Fm-3m NiSi2(110) on Pm-3m SrTiO3(110), fit 4 was studied in ML-r2SCAN+rVV10 with HSE06 band edges (remark: this method failed a lab check), where its electron barrier equals 0.1 eV. NiZrAs(0001) surface (space group P63/mmc, no. 194) was studied in ML-r2SCAN, where its surface energy equals 1.9 J/m2. Within ML-r2SCAN, PbGa3P2 (space group P-3m1, no. 164) is found to have a bulk modulus of 58 GPa. Within ML-r2SCAN, a neutral La vacancy in CaLa2Rh (space group F-43m) (La-rich) is found to have a defect formation energy of 1.2 eV. Within ML-r2SCAN+rVV10 with HSE06 band edges, an AlGaN2(110) [wurtzite (10-10)]/yttrium oxyfluoride (0001) junction is found to have a valence offset (film less substrate) of 1.7 eV. Within an ML model of a dielectric-dependent hybrid + spin-orbit coupling, the β-Ga0.75Al1.25O3/β-In0.5Al1.5O3 heterojunction, coherently strained to (−201)-oriented β-Al1.5In0.5O3 (remark: this method failed a lab check) is found to have an electron barrier from the first layer into the second of 0.0 eV. Within ML-r2SCAN, HfMn3In2 (space group P4/mmm) is found to have a bulk modulus of 79 GPa. amorphous Ti53Al41Nb6 oxide was studied in ML-r2SCAN (remark: a learned potential made the glass), where its static dielectric constant equals 19.